These calculated values have been blurred a little, so none is exact.

For the N-Nb pair (NO–NbHf) in baddeleyite-type HfO2, the binding energy E_b (positive = bound) for N_O (q = +4) + Nb_Hf (q = +1) ⇌ (N_O-Nb_Hf) (q = +5) at the approximate r2SCAN level of theory is about -1.1 eV.
Evaluating the binding energy E_b (positive = bound) for P_Si (q = +1) + V_Si (q = -4) ⇌ (P_Si-V_Si) (q = -3) for P on Si's site next to a vacancy of Si in alpha-quartz SiO2 (P3221) (remark: P_Si–v_Si(-3) may not be converged; v_Si(-4) may not be converged) with approximate HSE06 gives about 4.37 eV.
If approximate r2SCAN is used for the vacancy-H pair (V_Se–H_i) in 2H-WSe2, the resulting binding energy E_b (positive = bound) for V_Se (q = -1) + H_i (q = 0) ⇌ (V_Se-H_i) (q = -1) is about 2.1 eV.
For the H-H pair (H_i–H_i) in hexagonal La2O3 (P-3m1, #164), we find the approximate HSE06 binding energy E_b (positive = bound) for Fermi energy at the conduction band edge to be -0.09 eV.
Turning to the Y-H pair (Y_Ge–H_i) in alpha-quartz GeO2 (remark: Y_Ge can rearrange into a lower defect), the approximate HSE06 binding energy E_b (positive = bound) for Y_Ge (q = -1) + H_i (q = +1) ⇌ (Y_Ge-H_i) (q = 0) amounts to 1.2 eV.
Applied to the Sr-Ti pair (SrHf–TiHf) in ferroelectric orthorhombic HfO2, approximate HSE06 gives the binding energy E_b (positive = bound) for Fermi energy at mid-gap as about 0.29 eV.
The approximate HSE06 data give the binding energy E_b (positive = bound) for Sc_Hf (q = -1) + Ti_Hf (q = -2) ⇌ (Sc_Hf-Ti_Hf) (q = -3) for Sc on Hf's site next to Ti on Hf's site in HfO2 (Pca21) as about -0.5 eV.
The approximate HSE06 binding energy E_b (positive = bound) for Fermi energy at mid-gap for the Al-H pair (Al_Si–H_i) in beta-Si3N4 is 1.29 eV.
System: the As-As pair (AsC–AsC) in diamond (C) (remark: As_C–As_C(-1) has rearranged away from the named sites; the host may rearrange around As_C–As_C(-1); As_C–As_C(-1) may not be converged); functional: approximate HSE06; binding energy E_b (positive = bound) for As_C (q = 0) + As_C (q = 0) + e⁻ ⇌ (As_C-As_C) (q = -1): about 2.16 eV.
Within the approximate PBE0 approximation, the binding energy E_b (positive = bound) for La_Zr (q = -1) + V_O (q = +2) ⇌ (La_Zr-V_O) (q = +1) for La on Zr's site next to a vacancy of O in ZrSiO4 (I41/amd) takes the value 1.2 eV.
Question: For the Ge-Zr pair (GeAl–ZrAl) in wurtzite AlN, what is the binding energy E_b (positive = bound) for Ge_Al (q = +1) + Zr_Al (q = +1) ⇌ (Ge_Al-Zr_Al) (q = +2) in approximate r2SCAN? Answer: about 0.07 eV.
For N on O's site next to a vacancy of O in wurtzite ZnO (P63mc), the binding energy E_b (positive = bound) for N_O (q = -1) + V_O (q = 0) ⇌ (N_O-V_O) (q = -1) expected from approximate HSE06 is about 0.0 eV.
The approximate r2SCAN binding energy E_b (positive = bound) for Ge_Al (q = -1) + Ge_Al (q = +1) ⇌ (Ge_Al-Ge_Al) (q = 0) for Ge on Al's site next to Ge on Al's site in wurtzite AlN (P63mc) is about 0.95 eV.
Based on approximate HSE06, the binding energy E_b (positive = bound) for Fermi energy at the conduction band edge for the Al-vacancy pair (AlSi–VO) in α-quartz SiO2 is estimated at -0.24 eV.
Q: What is the approximate PBE0 binding energy E_b (positive = bound) for Al_Ga (q = 0) + C_O (q = 0) ⇌ (Al_Ga-C_O) (q = 0) for the Al-C pair (AlGa–CO) in monoclinic Ga2O3? A: about -0.79 eV.
Question: For Y on Zr's site next to interstitial H in monoclinic ZrO2 (P21/c), what is the binding energy E_b (positive = bound) for Y_Zr (q = -1) + H_i (q = +1) ⇌ (Y_Zr-H_i) (q = 0) in approximate HSE06? Answer: 0.08 eV.
